{"compound": "InAs0.1875P0.3125Sb0.5/InAsP (P content 43.75%) interface on a (110) In0.25Al0.75As substrate", "method": "ML-HSE06+SOC", "remark": "this method failed a lab check", "conduction band offset E_c(InAs0.5625P0.4375) − E_c(InAs0.1875P0.3125Sb0.5) [eV]": 0.05}
{"compound": "Ba0.5Pb0.5SnO3/SrTiO3 on SrHfO3(001)", "method": "an ML model of a dielectric-dependent hybrid+SOC", "remark": "this method failed a lab check", "conduction band offset E_c(SrTiO3) − E_c(Ba0.5Pb0.5SnO3) [eV]": 0.51}
{"compound": "amorphous tantalum gallium zirconium oxide (Ta0.64Ga0.2Zr0.16O2.22)", "method": "ML-r²SCAN+rVV10", "remark": "a learned potential made the glass", "tensile modulus [GPa]": 96}
{"compound": "Fm-3m Na2Se(111) on P43212 Cu2S(102)", "method": "ML-r²SCAN+rVV10 with HSE06 band edges", "valence band offset E_v(Na2Se) − E_v(Cu2S) [eV]": -0.75}